Estimated by a model fitted to DFT

{"compound": "beta-Si3N4", "system": "complex of As on the Si site and Re at a Si site", "method": "surrogate HSE06", "remark": "shallow levels aren't counted", "position of the +2/+1 level above the VBM [eV]": 2.17}
{"compound": "CaF2", "space_group": "Fm-3m", "system": "B at a site normally held by Ca immediately neighbouring one C atom in place of a host Ca atom", "method": "estimated HSE06", "remark": "shallow levels aren't counted", "position of the -4/-5 level above the VBM [eV]": 8.9}